# Output of a DFT surrogate for real and hypothetical materials (not first-principles results)

formula	symmetry	system	theory	remark	result
amorphous Ga₀.₀₉Ge₀.₀₉Te₀.₆S₀.₂₂	-	-	ML-r2SCAN+D3	a learned potential made the glass	predicted gap without tail states 1.1 eV
amorphous SiO₂ with a crystalline HfTaC₂ overlayer	-	-	ML-r²SCAN	a learned potential made the glass; this method failed a lab check	effective work function 3.8 eV
Ba₂Ge₂S₁₁	P1, triclinic	-	ML-r2SCAN and r2SCAN+rVV10	-	electronic permittivity 5.1
GaAsP (P fraction 0.3125)/Si, (001) orientation, at the in-plane lattice constant of Si	-	-	ML-HSE06 + spin-orbit coupling	this method failed a lab check	electron barrier from the first layer into the second -0.4 eV
amorphous Sn₀.₆₃Al₀.₃₂In₀.₀₅O₁.₈₁₅	-	-	ML-r2SCAN with HSE06's shift	a learned potential made the glass; this method failed a lab check	predicted Tauc gap 2.7 eV
KAc₃GeS₇	P6₃, hexagonal	-	ML-r²SCAN	-	bulk modulus 52 GPa
amorphous As24Si12Te39Se25	-	-	ML-r2SCAN+D3	a learned potential made the glass	formation energy 0.0 eV/atom
AlSiO3	P-31m	-	ML-HSE06 with spin-orbit coupling where it matters, over all directions	-	mean electron effective mass 0.7 electron masses
TeO₂(100) (P4₁2₁2)/La(0001) (P6₃/mmc) interface	-	-	ML-r2SCAN+rVV10	this method failed a lab check	work of separation 5.0 J/m²
Zr	P6₃/mmc, hexagonal	dilute Si dopant	ML-r²SCAN	-	heat of solution from its element -1.0 eV
BaO(100) (Fm3̄m)/ScGe(001) (Cmcm) interface	-	-	ML-r2SCAN+rVV10	this method failed a lab check	work of separation 1.2 J/m²
BaSn(AsO₄)₂	R3̄, rhombohedral	-	ML-r²SCAN	-	hole mass 4 m_e
MoP(101̄1) (P6̄m2)/B₆O(011̄2) (R3̄m) Schottky contact, fit 2	-	-	ML-r2SCAN+rVV10 with HSE06 band edges	this method failed a lab check	electron barrier 1.2 eV
amorphous P94Hf6 oxide	-	-	ML-r²SCAN	a learned potential made the glass	static dielectric constant 5.5
MgF₂(110) (P4₂/mnm)/CdSe(112̄0) (P6₃mc) interface	-	-	ML-r2SCAN+rVV10	this method failed a lab check	work of separation 0.4 J/m²
CoSi2 on N-terminated diamond(111)	-	-	ML-r²SCAN	-	interface energy 4.8 J/m²
bilayer TaMn2Te2	-	-	ML-r2SCAN+rVV10	this method failed a lab check	work of separation 0.35 J/m²
CoTi₂NbS₆	R3̄, rhombohedral	-	ML-r2SCAN+rVV10	-	mean lattice thermal conductivity with one isotope of each element at 300 K by the Boltzmann equation in r2SCAN 4 W/(m K)
amorphous SiTaOxNy (Si:Ta = 94:6, O:N = 69:31)	-	-	ML-r²SCAN	a learned potential made the glass	predicted gap with tail states 2.7 eV
InTaCl3	R-3	-	ML-r2SCAN+rVV10	-	formation energy -1.2 eV per atom
Al2ZrN3	P63mc	(10-12) surface	ML-PBEsol	-	work function 3.5 eV
Zn(0001)/Mg-terminated KMgF₃(001)	-	-	ML-r2SCAN+rVV10	this method failed a lab check	work of separation 0.4 J/m²
PrGd₃S₆ (001)	P2₁/m, monoclinic	from the bulk band edges	ML-HSE06	4f levels left out	ionization potential 5.6 eV
Ba₂MnO₃	C2/c, monoclinic	-	ML-r²SCAN	-	electronic permittivity 4.3